Surrogate-model predictions

Crystal & Symmetry & Case & Method & Remark & Result \\
\hline
tetragonal SrTiO3 & I4/mcm & Al on Ti's site next to Be on Sr's site & surrogate HSE06 & - & binding energy of the complex for neutral defects (isolated defects minus complex) 0.23 eV \\
o-hafnia & Pca2$_{1}$, #29 & F interstitial complexed with a Mo-for-Hf substitution & ML-HSE06 & shallow levels aren't counted & trap level E$_{t}$ − E$_{v}$ (-5/-4) 5.56 eV \\
germanium & Fd$\bar{3}$m, #227 & diffusion of the Si$_{\mathrm{Ge}}$-V$_{\mathrm{Ge}}$ complex, diamond-cubic, charge state -1 & surrogate r2SCAN & - & migration barrier 1.14 eV \\
zinc-blende gallium phosphide & - & O-for-P substitution complexed with a Be-for-Ga substitution & surrogate HSE06 & - & binding energy of the complex for neutral defects (isolated defects minus complex) 2.29 eV \\
2H-molybdenum disulphide & P6$_{3}$/mmc, #194 & Nb-for-Mo substitution complexed with a Mg-for-Mo substitution & estimated HSE06 & shallow levels aren't counted & trap level E$_{t}$ − E$_{v}$ (-2/-1) 0.75 eV \\
hafnium silicate & I4$_{1}$/amd, #141 & Sn-for-Si substitution complexed with a C-for-Hf substitution & ML-estimated HSE06 & shallow levels aren't counted & trap level E$_{t}$ − E$_{v}$ (+2/+3) 0.1 eV \\
tetragonal rutile tin dioxide & - & missing Sn atom complexed with a Br-for-O substitution & ML-estimated HSE06 & shallow levels aren't counted & trap level E$_{t}$ − E$_{v}$ (-3/-1) 2.52 eV \\
InGaZnO4 & P2/m & Ba on In's site next to La on Ga's site, an ordered alloy & ML-estimated HSE06 & shallow levels aren't counted & trap level E$_{t}$ − E$_{v}$ (0/+1) 0.57 eV \\
bixbyite indium(III) oxide & - & F interstitial complexed with a S-for-O substitution & ML-estimated HSE06 & shallow levels aren't counted & trap level E$_{t}$ − E$_{v}$ (+1/+3) 1.04 eV \\
gallium nitride & P6$_{3}$mc, #186 & interstitial Ta diffusion, wurtzite, charge state 0 & estimated HSE06 & - & migration barrier 1.47 eV \\
HfZrO4 & Pc & C on Zr's site next to Li on Zr's site, an ordered alloy & ML-estimated HSE06 & shallow levels aren't counted & trap level E$_{t}$ − E$_{v}$ (-3/-1) 1.89 eV \\
alpha-Al2O3 & R-3c & C on Al's site next to Cu on Al's site & ML-predicted HSE06 & - & binding energy of the complex for C$_{\mathrm{Al}}^{+1}$ + Cu$_{\mathrm{Al}}^{-2}$ -> (C$_{\mathrm{Al}}$-Cu$_{\mathrm{Al}}$)$^{-1}$ (isolated defects minus complex) 1.89 eV \\
yttrium fluoride & Pnma, #62 & interstitial As diffusion, orthorhombic, charge state +1 & surrogate HSE06 & - & migration barrier 0.96 eV \\
yttrium oxyfluoride & R$\bar{3}$m, #166 & interstitial Te diffusion, rhombohedral, charge state -2 & ML-estimated r2SCAN & - & migration barrier 1.69 eV \\
wurtzite aluminum nitride & P6$_{3}$mc, #186 & nitrogen divacancy & estimated HSE06 & - & binding energy of the complex for V$_{\mathrm{N}}^{+2}$ + V$_{\mathrm{N}}^{+3}$ -> (V$_{\mathrm{N}}$-V$_{\mathrm{N}}$)$^{+5}$ (isolated defects minus complex) -1.88 eV \\
wurtzite zinc oxide & - & Zn self-interstitial complexed with a Ga-for-Zn substitution & ML-estimated HSE06 & shallow levels aren't counted & trap level E$_{t}$ − E$_{v}$ (+1/+3) 2.27 eV \\
4H-SiC & P63mc & B on Si's site next to Mg on Si's site & ML-predicted HSE06 & - & binding energy of the complex for B$_{\mathrm{Si}}^{0}$ + Mg$_{\mathrm{Si}}^{+1}$ -> (B$_{\mathrm{Si}}$-Mg$_{\mathrm{Si}}$)$^{+1}$ (isolated defects minus complex) 0.71 eV \\
c-silicon & - & Ge–vacancy pair & ML-HSE06 & shallow levels aren't counted & trap level E$_{t}$ − E$_{v}$ (-1/0) 0.71 eV \\
LaAlO3 & R-3c & Au migration by the interstitial mechanism, rhombohedral, charge +2 & estimated r2SCAN & - & migration barrier 1.85 eV \\
Si3N4 & P63/m & C migration by the interstitial mechanism, β-phase, charge -2 & estimated r2SCAN & - & migration barrier 1.02 eV \\
alpha-tin monoxide & P4/nmm, #129 & Cr interstitial complexed with a N-for-O substitution & estimated HSE06 & - & binding energy of the complex for neutral defects (isolated defects minus complex) 1.38 eV \\
h-BN & P63/mmc & Al on B's site next to Ga on B's site & ML-predicted HSE06 & - & binding energy of the complex for Al$_{\mathrm{B}}^{0}$ + Ga$_{\mathrm{B}}^{0}$ -> (Al$_{\mathrm{B}}$-Ga$_{\mathrm{B}}$)$^{0}$ (isolated defects minus complex) -0.1 eV \\
cobalt disilicide & Fm$\bar{3}$m, #225 & diffusion of the Zn$_{\mathrm{Si}}$-V$_{\mathrm{Si}}$ complex, fluorite-type & surrogate r2SCAN & - & migration barrier 1.79 eV \\
zirconium dioxide & P2$_{1}$/c, #14 & interstitial B diffusion, monoclinic, charge state +1 & surrogate r2SCAN & - & migration barrier 1.19 eV \\